ML-r²SCAN+rVV10 gives Ga2BiSb3Se8Cl2 [C2/m] an elastic constant (C12) of 18 GPa.